A fitted model's guesses for materials that may not exist (not simulated directly).

Compound & Space group & Method & Static dielectric constant \\
\hline
Sn$_{3}$GeS$_{2}$O$_{6}$ & P$\bar{1}$, #2 & ML-DFT (r2SCAN) & 13.9 \\
PtCaSiO$_{5}$ & P$\bar{4}$2$_{1}$c, #114 & ML-DFT (r2SCAN) & 11.1 \\
CuZnLiGeS$_{4}$ & Ima2, #46 & ML-DFT (r2SCAN) & 8.9 \\
Ag$_{3}$Cd$_{6}$Nb$_{3}$Nd$_{2}$S$_{18}$ & C2/m, #12 & ML-r²SCAN0 & 13.8 \\
α-uranyl dihydroxide & - & ML-r²SCAN and r²SCAN+rVV10 & 10.1 \\
AsSeI & R3m, #160 & ML-HSE06+D3 & 58.6 \\
C$_{8}$H$_{16}$N$_{2}$O$_{6}$Zn & P2$_{1}$/c, #14 & ML-DFT (r2SCAN) & 4.37 \\
Al$_{2}$ScCSN & R$\bar{3}$m, #166 & ML-DFT (r2SCAN) & 16.2 \\
AlLiS$_{2}$O$_{8}$ & P$\bar{1}$, #2 & ML-hybrid DFT (HSE06) & 7.0 \\
ZnMg$_{3}$KB$_{3}$O$_{9}$ & Pmna, #53 & ML-DFT (r2SCAN) & 7.1 \\
lutetium orthoniobate (LuNbO$_{4}$) & I4$_{1}$/a, #88 & ML-DFT (r2SCAN) & 21.2 \\
Er$_{3}$O$_{2}$F$_{5}$ & Pnma, #62 & ML-r²SCAN+U and HSE06 & 11.7 \\
Ga$_{2}$MnNiO$_{6}$ & C2/c, #15 & ML-r²SCAN+U and HSE06 & 10.8 \\
FeTi6AsO16 & C2/m & ML-r²SCAN+U, with PBEsol+U's ε∞ & 81 \\
Al$_{2}$La$_{2}$SrO$_{7}$ & I4/mmm, #139 & ML-DFT (r2SCAN) & 22.7 \\
BaZnCl4 & I41/a & ML-r²SCAN and r²SCAN+rVV10 & 7.6 \\
CrMgF$_{5}$ & C2/c, #15 & ML-r²SCAN+U and HSE06 & 5.89 \\
calcium zirconium trioxide (CaZrO$_{3}$) & R3c, #161 & ML-DFT (r2SCAN) & 22.2 \\
BeB$_{2}$O$_{4}$ & P2$_{1}$/c, #14 & ML-DFT (r2SCAN) & 6.36 \\
As4ON6 & Pnnm & ML-DFT (r2SCAN) & 9.3 \\
CrH3 & R-3 & ML-r²SCAN+U+rVV10 and HSE06 & 7.2 \\
ordered Au$_{2}$Te$_{0.0625}$S$_{0.9375}$ & P$\bar{4}$3m, #215 & ML-DFT (r2SCAN) & 9.4 \\
K4Tl6Pd5S10Cl40 & Fdd2 & ML-r²SCAN and r²SCAN+rVV10 & 7.9 \\
CuCoRb$_{3}$KF$_{9}$ & P4mm, #99 & ML-r²SCAN+U and HSE06 & 7.3 \\